Formula  Space group  Theory  Result
RbK2Be2F7  P2_1/c  ML-r2SCAN shifted to the HSE06 gap  α at 589 nm (direct transitions only) 0 per μm
CoCuGe4Mo2Pd2  Pmma  ML-r2SCAN  DOS(EF) 0.34 per eV per atom